Estimates, from a fitted model

compound | ML-estimated Debye temperature [K]
Cs2Sm2ZnS5 221
Ba3NiIrO6 286
Zn7Gd3Ag2 249
CaZn3Ru4O12 503
MoS0.12Se1.88 261
Ho1.99Ni0.01O3 391
Re0.38Nb0.62 [I-43m] 324
DyCHBr3Cl2 139
Mo3Re2B3 540
Fe0.54Ni0.46 410
SP2 237
Ca3NaS25W18 268
EuTa2 169
NaLaP4O12 437
Si2Rh 391
CaIrIn4 231
SmCRu2Cu 321
Fe2S3 376
Fe2Se0.6S2.4 [Ia-3] 344
DyGeP 342
Ni4Sb7.4Sn4.6 250
Sr2CuTe0.08Mo0.92O6 378
SrLi2Ge3Se8 206
Ce3Bi4N3 172